Task: estimate the ML-DD-RSH-CAM result for a Li-on-Be substitution in beryllium oxide (BeO) [P63mc] (remark: further charges may be stable).
Answer: transition level above valence band (0/-1) 2.38 eV

Task: estimate the ML-r2SCAN with HSE06 band edges result for N on the Y site in Er8Y4Se3S6N6 [I-4] (remark: further charges may be stable; 4f levels left out).
Answer: transition level above valence band (0/-1) 1.36 eV

Q: What does ML-HSE06 give for Sn on Al's site in Sr3AlSb3 [Cmce] (remark: further charges may be stable)?
A: The transition level above valence band (0/-1) is 0.90 eV.

Task: estimate the ML-r2SCAN+rVV10 with HSE06 band edges result for C on As's site in SiAs [C2/m] (remark: further charges may be stable).
Answer: transition level above valence band (0/-1) 0.32 eV